orthorhombic copper palladium germanide Cu3PdGe2 (#26) was studied in ML-r2SCAN, where its root mean square (RMS) electron velocity on the Fermi surface equals 6.93 ×10⁵ m/s.

Within ML-r2SCAN, LaRh2Sn (P63/mmc) is found to have a 633 nm reflectance of 53.2 %.

Within ML-r2SCAN, a (110)-oriented orthorhombic intermetallic Hf3CoRh2Bi3 surface (#44) (from the bulk band edges) is found to have a conduction band minimum below the vacuum level of 3.33 eV.

trigonal intermetallic BaSrNi3 (#156) was studied in ML-r2SCAN+rVV10, where its 633 nm reflectance equals 50.1 %.

Within ML-r2SCAN, triclinic P10H7I2NO2 (#2) is found to have a bandgap (r2SCAN, SOC not included) of 2.38 eV.

Within ML-r2SCAN shifted to the HSE06 gap, tetragonal cesium lutetium fluoride Cs2LuF5 (#123) is found to have an E_onset (direct absorption, α = 1/μm) of 8.11 eV.

monoclinic manganese niobium selenide MnNb2Se4 (#12) was studied in ML-r2SCAN, where its vibrational free energy at 100 K equals 27.3 meV per atom.

Within ML-r2SCAN, rhombohedral Ga3Zn2Al3MgSr8 (#166) is found to have an interband part of Im ε(ω) at a photon energy of 1.5 eV of 21.4.